Properties predicted by machine learning for known or invented materials

With ML-r2SCAN meta-GGA, we obtain for Ba4Sr4P12Ir7Rh7 [Im-3m] an optical absorption per unit volume of a small spherical particle in water between 700 and 1350 nm of 7.1 μm²/μm³. Calculations on Y10Al2Si20Ni3Pt5 [Cm] with ML-r2SCAN meta-GGA yield an optical absorption per unit volume of a small spherical particle in water between 700 and 1350 nm of 5.3 μm²/μm³. With ML-r2SCAN meta-GGA, we obtain for Ti3AuZn2 [P4/mmm] an optical absorption per unit volume of a small spherical particle in water between 700 and 1350 nm of 6.2 μm²/μm³. Calculations on Mg2TiNbC4 [P2/m] with ML-r2SCAN meta-GGA yield an optical absorption per unit volume of a small spherical particle in water between 700 and 1350 nm of 8.0 μm²/μm³. With ML-r2SCAN+rVV10, we obtain for PbAlF [Cmcm] an optical absorption per unit volume of a small spherical particle in water between 700 and 1350 nm of 4.2 μm²/μm³. Calculations on VNi5Ir6 [Immm] with ML-r2SCAN meta-GGA yield an optical absorption per unit volume of a small spherical particle in water between 700 and 1350 nm of 2.2 μm²/μm³. Calculations on Ca2Zr2Cu [Ibam] with ML-r2SCAN meta-GGA yield an optical absorption per unit volume of a small spherical particle in water between 700 and 1350 nm of 5.5 μm²/μm³. Calculations on AlV2Zn3Ir4Ru2 [P4/mmm] with ML-r2SCAN meta-GGA yield an optical absorption per unit volume of a small spherical particle in water between 700 and 1350 nm of 2.6 μm²/μm³. With ML-r2SCAN meta-GGA, we obtain for TaCoZn [I4mm] an optical absorption per unit volume of a small spherical particle in water between 700 and 1350 nm of 4.1 μm²/μm³. Calculations on ScIrAl5 [P4/mmm] with ML-r2SCAN meta-GGA yield an optical absorption per unit volume of a small spherical particle in water between 700 and 1350 nm of 5.7 μm²/μm³. Calculations on HfTa3C2 [P-3m1] with ML-r2SCAN meta-GGA yield an optical absorption per unit volume of a small spherical particle in water between 700 and 1350 nm of 5.3 μm²/μm³. Calculations on Sr2Zn3 [Cmcm] with ML-r2SCAN meta-GGA yield an optical absorption per unit volume of a small spherical particle in water between 700 and 1350 nm of 4.9 μm²/μm³. Calculations on Ru5Zn6 [Immm] with ML-r2SCAN meta-GGA yield an optical absorption per unit volume of a small spherical particle in water between 700 and 1350 nm of 3.7 μm²/μm³. With ML-r2SCAN meta-GGA, we obtain for Mg2SbGe [Pmmn] an optical absorption per unit volume of a small spherical particle in water between 700 and 1350 nm of 4.3 μm²/μm³. Calculations on CuAu3Al2 [Imma] with ML-r2SCAN meta-GGA yield an optical absorption per unit volume of a small spherical particle in water between 700 and 1350 nm of 3.3 μm²/μm³. With ML-r2SCAN meta-GGA, we obtain for SrCo5Ge4IrO5 [R-3m] an optical absorption per unit volume of a small spherical particle in water between 700 and 1350 nm of 5.2 μm²/μm³. Calculations on Zr2CoSiC [Imm2] with ML-r2SCAN+rVV10 yield an optical absorption per unit volume of a small spherical particle in water between 700 and 1350 nm of 5.0 μm²/μm³. With ML-r2SCAN meta-GGA, we obtain for CuAg5Ga7 [Imm2] an optical absorption per unit volume of a small spherical particle in water between 700 and 1350 nm of 2.1 μm²/μm³. With ML-r2SCAN meta-GGA, we obtain for YRh3C [Pmmm] an optical absorption per unit volume of a small spherical particle in water between 700 and 1350 nm of 3.8 μm²/μm³. With ML-r2SCAN meta-GGA, we obtain for Zr9AlTe11W4 [R-3] an optical absorption per unit volume of a small spherical particle in water between 700 and 1350 nm of 3.5 μm²/μm³. With ML-r2SCAN+rVV10, we obtain for K5IrAuO2 [P4/mmm] an optical absorption per unit volume of a small spherical particle in water between 700 and 1350 nm of 4.5 μm²/μm³. Calculations on Li3Mo2 [R-3] with ML-r2SCAN meta-GGA yield an optical absorption per unit volume of a small spherical particle in water between 700 and 1350 nm of 4.5 μm²/μm³. With ML-r2SCAN meta-GGA, we obtain for NdCaSi2 [Cmcm] an optical absorption per unit volume of a small spherical particle in water between 700 and 1350 nm of 5.8 μm²/μm³. Calculations on LaNi2Sn [Pmmn] with ML-r2SCAN meta-GGA yield an optical absorption per unit volume of a small spherical particle in water between 700 and 1350 nm of 5.7 μm²/μm³.